Rough figures, taken from calculations and perturbed at random.

The short answer is that the approximate HSE06 metastable E(6-/5-) - E_VBM for the C-O pair (C_Al–Oᵢ) in α-Al₂O₃ (#167) (remark: some electrons of C_Al–O_i(-5) may be the host's own; C_Al–O_i(-5) may not be converged) is 8.44 eV.
Approximate HSE06 predicts the E_CBM - E(3-/2-) for Ga vacancy in CuAu-I ordered InGaAs2 (P-4m2, an ordered alloy) (remark: v_Ga can rearrange into a lower defect) to be 0.1 eV.
The approximate r2SCAN+rVV10 with HSE06 band edges value of the hole barrier from CaCN₂ into AgInSe₂ for R-3m CaCN2(11-20) on I-42d AgInSe2(101) is -1.00 eV.
Approximate HSE06 | Si₀.₅Ge₀.₅ on Ge(001) with a substitutional S impurity (Ge or Si site) at the interface (at a coverage of 1.55 × 10¹⁴ atoms cm⁻²) (remark: the alloy is an ordered stand-in) | E_seg (relative to bulk Si₀.₅Ge₀.₅) | about 0.08 eV
Approximate r2SCAN lowest total energy found for defects 3.23 Å apart minus that of the nearest pair in the -2 charge state for As on N's site next to Li on Ga's site in wurtzite GaN (P63mc) (remark: As_N–Li_Ga can rearrange into a lower defect): about 0.3 eV.
Density functional theory with approximate HSE06 puts the E(2-/1-) - E_VBM for the Li-Y pair (LiAl–YAl) in 2H-AlN at 1.8 eV.
Method: approximate r2SCAN+rVV10 with HSE06 band edges; property: electron barrier from Bi₂Te₂Se into PtTeSe; structure: a PtTeSe/Bi₂Te₂Se van der Waals heterostructure; value: 0.96 eV.
The approximate r2SCAN+rVV10 with HSE06 band edges data give the hole barrier from Bi₂Te₃ into In₂Se₃-tet for an In2Se3-tet/bismuth telluride van der Waals heterostructure (remark: this method failed a lab check: barrier for holes) as -0.38 eV.
If you need the electron barrier from BaGeO₃ into InP for an indium phosphide (100)/barium germanate (001) junction, approximate r2SCAN+rVV10 with HSE06 band edges gives about -1.5 eV.
In the case of the C-Ga pair (CN–GaAl) in wurtzite AlN (#186), the Eb (neutral defects, energy released on pairing) from approximate HSE06 is about 0.04 eV.
Approximate dielectric-dependent hybrid + spin-orbit coupling predicts the hole barrier from La₀.₅Bi₀.₅Sc₀.₂₅In₀.₇₅O₃ into BiSc₀.₂₅In₀.₇₅O₃ for La0.5Bi0.5Sc0.25In0.75O3/BiSc0.25In0.75O3 on La0.5Bi0.5Sc0.25In0.75O3(001) to be about 0.2 eV.
With approximate r2SCAN, the Eb ((Cᵢ-Oᵢ)× formed from Cᵢ× + Oᵢ×, energy released on pairing) for the C-O pair (Cᵢ–Oᵢ) in diamond cubic Si (#227) is about 1.7 eV.
For the Si-O pair (Si_Hf–Oᵢ) in ordered Hf₀.₅Zr₀.₅O₂ (#7, ordered mixed crystal), the approximate r2SCAN E(2-/0) - E_VBM is about 1.27 eV.
This section concerns Mg on Al's site next to interstitial H in rhombohedral LaAlO3 (R-3c), whose metastable E(2-/1-) - E_VBM in approximate r2SCAN is 2.66 eV.
At the approximate r2SCAN+rVV10 with HSE06 band edges level, the electron barrier from InSe into GeS for GeS on InSe is about 0.64 eV.
